Surrogate-model predictions:

1. La-Mn-Ca compound La8Mn2Ca (C2/m): ML-DFT (r2SCAN) worst-axis ρ0λ 45 ×10⁻¹⁶ Ω m²
2. Mo-Co-Ni compound MoCoNi (Imm2): ML-DFT (r2SCAN) worst-axis ρ0λ 22 ×10⁻¹⁶ Ω m²